Estimates, from a fitted model

For each compound: ML-estimated dielectric constant; ML-estimated volume per atom [Å³]
Al2Ho3As5 17.6 22.7
Ba0.85Sr0.15NbPO2 45.2 17.26
Ba4PrB3O10 12.3 15.57
NbLuBa2O6 38.0 14.69
MgCsF3 7.2 16.58
BCeKO4 10.6 14.38
PbTi0.5Hf0.5O3 383 13.45
PbTi0.67Hf0.33O3 277 13.28
LuBa2SbO6 19.0 14.60
Ag2Ni(SO4)2 8.5 12.26
SrHf0.7Ti0.3O3 [Pm-3m, cubic] 61 13.11
Sr5As2.77Nb1.23O15 11.8 14.71
LuBr3 6.7 33.2
Ga2P0.6As1.4H9NO11 [P21/c, monoclinic] 6.3 9.75
ZnGd2O4 14.4 14.48
Sr5Ta2P2O15 14.2 13.84